Machine-learning estimates for real and hypothetical materials (not calculations).

Within ML-HSE06 on a learned potential's paths, Zn diffusing interstitially in ZnSiO3 (space group Pnma) (ion charge: 2, path: the easiest) is found to have a migration energy ΔEm of 0.70 eV.